Rough figures, taken from calculations and perturbed at random.

In the case of a Li atom occupying a Ga lattice site adjacent to a Sn atom occupying a Ga lattice site in GaN, the (0/-) thermodynamic transition level above the valence band edge from approximate HSE06 is about 0.57 eV.
Approximate HSE06 predicts the (+/0) thermodynamic transition level above the valence band edge for As on the B site adjacent to As on the B site in cubic BAs to be 0.8 eV.
In the approximate HSE06 description of a Sn atom occupying a Ga lattice site adjacent to a H interstitial defect in monoclinic Ga2O3, the (2+/0) thermodynamic transition level above the valence band edge is about 3.9 eV.
System: Ca on Al's site next to Ge on Al's site in alpha-Al2O3 (R-3c); functional: approximate r²SCAN; (+/0) thermodynamic transition level above the valence band edge: -0.43 eV.
Within the approximate HSE06 approximation, the (2+/0) thermodynamic transition level above the valence band edge for a F atom occupying an O lattice site adjacent to an In atom occupying a Zn lattice site in ZnO takes the value 2.68 eV.
In this work, the (-/2-) thermodynamic transition level above the valence band edge for a Zr atom occupying a Hf lattice site adjacent to a missing Hf atom in ferroelectric orthorhombic HfO2 (remark: the host may rearrange around Zr_Hf–v_Hf(-1); Zr_Hf–v_Hf can rearrange into a lower defect) at the approximate HSE06 level is 1.2 eV.
For a F atom occupying an O lattice site adjacent to a Si atom occupying a Hf lattice site in baddeleyite-type HfO2, the (0/-) thermodynamic transition level above the valence band edge at the approximate HSE06 level of theory is about 4.75 eV.
In the approximate HSE06 description of a N atom occupying an O lattice site adjacent to a Si atom occupying a Zr lattice site in m-ZrO2, the (3+/2+) thermodynamic transition level above the valence band edge is 2.4 eV.
If you need the (-/2-) thermodynamic transition level above the valence band edge for a Ge atom occupying a Si lattice site adjacent to a Sn atom occupying a Si lattice site in α-quartz SiO2 (remark: the host may rearrange around Ge_Si–Sn_Si(-2); a lower state of Ge_Si–Sn_Si(-2) may be missing), approximate r²SCAN gives 5.64 eV.
We consider an Al atom occupying a Ge lattice site adjacent to a H interstitial defect in α-quartz GeO2 (P3_121, no. 152), for which the approximate PBE0 (+/0) thermodynamic transition level above the valence band edge is 1.23 eV.
Based on approximate PBE0, the (2+/+) thermodynamic transition level above the valence band edge for a N atom occupying an O lattice site adjacent to a missing O atom in cubic Sc2O3 (Ia-3, no. 206) is estimated at about 1.6 eV.
As for a Sn atom occupying a Ga lattice site adjacent to a Zn atom occupying a Ga lattice site in beta-Ga2O3, the (+/0) thermodynamic transition level above the valence band edge with approximate HSE06 comes out at 0.3 eV.
The value we adopt for the approximate PBE0 (0/-) thermodynamic transition level above the valence band edge of C on Si's site next to interstitial K in alpha-quartz SiO2 (P3221) (remark: the host may rearrange around C_Si–K_i(-1)) is 6.39 eV.
Within approximate HSE06, the (2-/3-) thermodynamic transition level above the valence band edge for In on Sn's site next to Zn on Sn's site in rutile SnO2 (P42/mnm) comes to about 2.41 eV.
With exchange and correlation described by approximate r²SCAN, the (2+/0) thermodynamic transition level above the valence band edge for Al on Zn's site next to Al on Zn's site in ZnTe (F-43m) is 1.3 eV.
